Surrogate-model predictions

| compound | symmetry | case | functional | result |
|---|---|---|---|---|
| monoclinic HfO2 | P21/c | La on Hf's site next to Na on Hf's site | ML-predicted HSE06 | complex binding energy (positive means attraction) for neutral pair from neutral constituents 0.99 eV |
| 4H-silicon carbide | No. 186 | platinum incorporated on the silicon sublattice neighboring aluminum incorporated on the silicon sublattice | ML-predicted HSE06 | complex binding energy (positive means attraction) for Fermi level in the middle of the gap -0.06 eV |